Estimates, from a fitted model

Columns: ML-estimated band gap [electronvolts]; ML-estimated static permittivity; ML-estimated modulus of compression [GPa]
Rb0.2Cs0.8BiS2 (space group R-3m), 1.29, 41.2, 29.9
Li2Cu2SeO6, 2.59, 8.0, 66
Sn0.92Ge0.08Se, 0.84, 40.2, 34.2
CuGaS0.2Se1.8, 1.71, 10.6, 71
Nb1.2Zr1.8Br8, 0.93, 8.4, 14.6
SiSnS4 (space group C2/m), 2.88, 9.0, 20.6
Gd1.66Dy0.34O3, 5.42, 14.5, 139
Hg0.97Mo0.03S, 1.76, 20.6, 31.2
AgSb(TeS3)2, 1.54, 23.9, 24.1
Sm2CuSi4O12, 3.68, 8.0, 95
Mg3Se4, 2.12, 12.2, 46.0
Ho2GeZnO6, 5.09, 14.5, 168
Ba2CuI2O2, 1.91, 9.2, 34.8
Ba4Te3S9Cl2, 2.39, 11.4, 27.4
Lu0.98Ga0.02PO4, 8.56, 8.2, 173
Mg2P0.6As1.4O7, 5.97, 7.9, 108
Mg0.4Ni0.6O, 4.12, 10.6, 176
HoP2S7Tl2 (space group P21/c), 2.55, 13.5, 26.4
BiAs3Se7Br4, 1.54, 14.6, 17.5
Rb2Cu0.74Zn0.185Fe0.05S2, 1.81, 7.5, 24.3
Eu3B0.85Y0.15WO9, 3.01, 15.2, 133
PbZr0.26Ti0.74O3, 3.79, 166, 78
Li0.5GePb1.75Se3.9S0.1, 1.29, 41.9, 32.0
Tl2InAlSe4, 1.59, 23.9, 26.9